1. SnCdCuAgSe4 in I-4, tetragonal, neutral missing selenium atom: ML-r²SCAN change in net magnetic moment per vacancy -0.001 μ_B
2. AlCu2PTe4 in I-4, tetragonal, neutral missing tellurium atom: ML-HSE change in net magnetic moment per vacancy -0.003 μ_B